Output of a DFT surrogate for possibly hypothetical materials (not calculations):

Sr$_6$Nb$_2$TcSn$_{11}$O$_{22}$ (#14) by ML-r2SCAN+U -> effective mass (holes) 6 m_0
NaReSiO$_6$ (#38) by ML-r2SCAN+rVV10 -> effective mass (holes) 3 m_0
silver niobate (AgNbO$_3$) (#62) by ML-r2SCAN meta-GGA -> effective mass (holes) 4 m_0
SrYCuS$_3$ (#63) by ML-r2SCAN meta-GGA -> effective mass (holes) 1.2 m_0
CsNa$_2$SbS$_4$ (#121) by ML-r2SCAN+rVV10 -> effective mass (holes) 2.8 m_0
Rb$_4$CaZn$_3$F$_{12}$ (#229) by ML-r2SCAN meta-GGA -> effective mass (holes) 1.6 m_0
Ca$_3$MgSrO$_5$ (#8) by ML-r2SCAN, without spin-orbit coupling, averaged at 300 K, over all directions -> mean hole effective mass m$_h$* 2.1 m_0
KCeCuSe$_3$ (#11) by ML-r2SCAN+rVV10 -> effective mass (holes) 2.9 m_0
Sr$_4$Cu$_2$O$_7$ (#65) by ML-r2SCAN+rVV10 -> effective mass (holes) 1.5 m_0
RaTi(BO3)2 (R-3m) by ML-r2SCAN meta-GGA -> effective mass (holes) 1.6 m_0
Sc2GeSe5 (C2/m) by ML-r2SCAN+rVV10 -> effective mass (holes) 0.7 m_0
CsMgCrCl$_6$ (#149) by ML-r2SCAN+U+rVV10 -> effective mass (holes) 12 m_0
Na$_2$WSe$_4$ (#121) by ML-r2SCAN+rVV10 -> effective mass (holes) 1.0 m_0
In3Al8BiP12 (P1) by ML-r2SCAN meta-GGA -> effective mass (holes) 0.8 m_0
BaFe(BO3)F2 (P63/m) by ML-r2SCAN meta-GGA -> effective mass (holes) 8 m_0
Cs$_2$Rh$_2$CeS$_6$ (#12) by ML-r2SCAN+rVV10 -> effective mass (holes) 3.0 m_0
Li$_{13}$P$_4$N$_{10}$Br$_3$ (#225) by ML-r2SCAN meta-GGA -> effective mass (holes) 2.7 m_0
Ba$_4$SrIr$_3$O$_{12}$ (#12) by ML-r2SCAN meta-GGA -> effective mass (holes) 7 m_0
KYHf3CN4 (R-3m) by ML-r2SCAN meta-GGA -> effective mass (holes) 0.6 m_0
AgInAs2Se6 (P-31c) by ML-r2SCAN+rVV10 -> effective mass (holes) 1.3 m_0
GdYW2N6 (C2/m) by ML-r2SCAN meta-GGA -> effective mass (holes) 1.2 m_0
ordered ZnTe$_{0.75}$Se$_{0.25}$ (#31) by ML-r2SCAN meta-GGA -> effective mass (holes) 0.6 m_0
CsSnBi (#36) by ML-r2SCAN, averaged at 300 K, over all directions -> mean hole effective mass m$_h$* 0.5 m_0
Sr3WSO9 (P-1) by ML-r2SCAN meta-GGA -> effective mass (holes) 8 m_0
FeTeO$_2$(CO$_3$) (#60) by ML-r2SCAN meta-GGA -> effective mass (holes) 25 m_0
C10H10F2O6 (Cc) by ML-r2SCAN+rVV10 -> effective mass (holes) 9 m_0
MgZn31O16S16 (C2) by ML-r2SCAN meta-GGA -> effective mass (holes) 1.6 m_0
Mg6VO4(SbO4)3 (P1) by ML-r2SCAN meta-GGA -> effective mass (holes) 10 m_0
La2Ni2O5 (C2/c) by ML-r2SCAN+U+rVV10 -> effective mass (holes) 4 m_0
AlVNpO$_6$ (#115) by ML-r2SCAN+U -> effective mass (holes) 10 m_0
Li$_3$AuS$_2$ (#72) by ML-r2SCAN meta-GGA -> effective mass (holes) 0.7 m_0
RaNaMg$_3$Mo$_2$N$_7$ (#38) by ML-r2SCAN meta-GGA -> effective mass (holes) 1.9 m_0